{"formula": "AgCd2GaS4", "sg": "I-42m", "case": "hydrogen interstitial", "xc": "ML-HSE06", "remark": "further charges may be stable", "acceptor ionization energy (0/-1) [eV]": 2.1}
{"formula": "C3H6N4O3", "sg": "C2/c", "case": "nitrogen monovacancy", "xc": "ML-HSE06", "remark": "further charges may be stable", "acceptor ionization energy (0/-1) [eV]": 3.5}
{"formula": "Ag2Be2SnS5", "sg": "Pc", "case": "tin monovacancy", "xc": "ML-r2SCAN with HSE06 band edges", "remark": "further charges may be stable", "acceptor ionization energy (0/-1) [eV]": 1.2}
{"formula": "LiBe19Zn21P27", "sg": "P-4m2", "case": "interstitial P", "xc": "ML-DD-RSH-CAM", "remark": "further charges may be stable", "acceptor ionization energy (0/-1) [eV]": 0.8}
{"formula": "Y2SeTe2", "sg": "Immm", "case": "selenium interstitial", "xc": "ML-DD-RSH-CAM", "remark": "further charges may be stable", "acceptor ionization energy (0/-1) [eV]": 1.4}
{"formula": "GaAlN2", "sg": "Pmc2_1", "case": "gallium-site chromium", "xc": "ML-r2SCAN with HSE06 band edges", "remark": "further charges may be stable", "acceptor ionization energy (0/-1) [eV]": 3.8}
{"formula": "AlN", "sg": "P6_3mc", "case": "aluminum-site magnesium", "xc": "ML-r2SCAN with HSE06 band edges", "remark": "further charges may be stable", "acceptor ionization energy (0/-1) [eV]": 1.0}
{"formula": "AgBiO2", "sg": "R-3m", "case": "antisite silver on the bismuth sublattice", "xc": "ML-DD-RSH-CAM", "remark": "further charges may be stable", "acceptor ionization energy (0/-1) [eV]": 0.6}
{"formula": "LiCa2AgP2", "sg": "F-43m", "case": "phosphorus-site carbon", "xc": "ML-r2SCAN with HSE06 band edges", "remark": "further charges may be stable", "acceptor ionization energy (0/-1) [eV]": 0.5}
{"formula": "TiSn3O8", "sg": "Immm", "case": "tin-site antimony", "xc": "ML-HSE06", "remark": "further charges may be stable", "acceptor ionization energy (0/-1) [eV]": 3.7}
{"formula": "K2TeSe3", "sg": "P-3", "case": "selenium monovacancy", "xc": "ML-r2SCAN with HSE06 band edges", "remark": "further charges may be stable", "acceptor ionization energy (0/-1) [eV]": 2.0}
{"formula": "Sc2S3", "sg": "C2/m", "case": "scandium-site nickel", "xc": "ML-r2SCAN with HSE06 band edges", "remark": "further charges may be stable", "acceptor ionization energy (0/-1) [eV]": 0.6}
{"formula": "Rb2ZnTe2", "sg": "Ibam", "case": "tellurium-site nitrogen", "xc": "ML-r2SCAN+rVV10 with HSE06 band edges", "remark": "further charges may be stable", "acceptor ionization energy (0/-1) [eV]": 1.5}
{"formula": "Ga5C3N", "sg": "P6_3/mmc", "case": "antisite carbon on the nitrogen sublattice", "xc": "ML-r2SCAN with HSE06 band edges", "remark": "further charges may be stable", "acceptor ionization energy (0/-1) [eV]": 0.1}
{"formula": "YBeSiAg3S4O4", "sg": "I-4", "case": "O vacancy", "xc": "ML-DD-RSH-CAM", "remark": "further charges may be stable", "acceptor ionization energy (0/-1) [eV]": 1.8}
{"formula": "Ag8Cu8Al15ReS32", "sg": "P-4", "case": "copper-site gadolinium", "xc": "ML-HSE06", "remark": "further charges may be stable; 4f levels left out", "acceptor ionization energy (0/-1) [eV]": 1.9}
{"formula": "Ba2CaWO6", "sg": "P21/c", "case": "W vacancy", "xc": "ML-r2SCAN with HSE06 band edges", "remark": "further charges may be stable", "acceptor ionization energy (0/-1) [eV]": 2.1}
{"formula": "KNaTe", "sg": "Pnma", "case": "tellurium-site nitrogen", "xc": "ML-r2SCAN+rVV10 with HSE06 band edges", "remark": "further charges may be stable", "acceptor ionization energy (0/-1) [eV]": 2.3}
{"formula": "Sr3CrGaN5", "sg": "P4/mmm", "case": "antisite nitrogen on the gallium sublattice", "xc": "ML-DD-RSH-CAM", "remark": "further charges may be stable", "acceptor ionization energy (0/-1) [eV]": 1.8}
{"formula": "CrSn7O16", "sg": "R-3", "case": "tin-site germanium", "xc": "ML-r2SCAN with HSE06 band edges", "remark": "further charges may be stable", "acceptor ionization energy (0/-1) [eV]": 2.7}
{"formula": "RbLaS2", "sg": "R-3m", "case": "sulfur-site nitrogen", "xc": "ML-HSE06", "remark": "further charges may be stable", "acceptor ionization energy (0/-1) [eV]": 1.3}
{"formula": "BPO4", "sg": "I41/amd", "case": "interstitial O", "xc": "ML-r2SCAN with HSE06 band edges", "remark": "further charges may be stable", "acceptor ionization energy (0/-1) [eV]": 4.3}
{"formula": "Ba3Al2Sb4", "sg": "Pnma", "case": "aluminum-site niobium", "xc": "ML-DD-RSH-CAM", "remark": "further charges may be stable", "acceptor ionization energy (0/-1) [eV]": 1.0}
{"formula": "Ba3(BO3)2", "sg": "R-3c", "case": "antisite boron on the oxygen sublattice", "xc": "ML-r2SCAN with HSE06 band edges", "remark": "further charges may be stable", "acceptor ionization energy (0/-1) [eV]": 3.8}